formula & symmetry & method & reflectance (dip in reflectance) [%] \\
\hline
monoclinic MoPt$_{15}$B$_{16}$ & Cm & ML-r2SCAN & 45.6 \\
orthorhombic Mg$_{2}$RuCuGa$_{4}$ & Amm2 & ML-r2SCAN & 50.3 \\
Gd5MgAu4 & P4/mmm & ML-r2SCAN & 39.4 \\
Bi4GeSe4 & P-3m1 & ML-r²SCAN+rVV10 & 55.0 \\